Surrogate-model predictions for materials that may not exist (not calculations)

Formula & Symmetry & Case & Method & Remark & Result \\
\hline
NiAl(110) on BN(110) (zinc blende structure) & - & - & ML-r²SCAN+rVV10 with HSE06 band edges & - & n-SBH 2.86 eV \\
Ba8Sr2Zn & Immm & (013) surface & ML-r²SCAN+rVV10 & - & electron work function 2.46 eV \\
monolayer WSSe (Se side down) on Nb2CS2 & - & - & ML-r²SCAN+rVV10 with HSE06 band edges & this method failed a lab check & n-SBH 1.97 eV \\
Cu(111) on TiO$_{2}$(110) (rutile structure) & - & - & ML-r²SCAN+rVV10 & this method failed a lab check & reversible work per unit area to separate the interface into two free surfaces 1.15 J/m^2 \\